A fitted model's guesses for materials that may not exist

Q: What does ML-r²SCAN give for orthorhombic Sr2OCl2 (Ibam)?
A: The static dielectric constant ε0 is 9.

Q: What does ML-r²SCAN give for orthorhombic PaMn9TlRe3O27 (Pccn)?
A: The static dielectric constant ε0 is 21.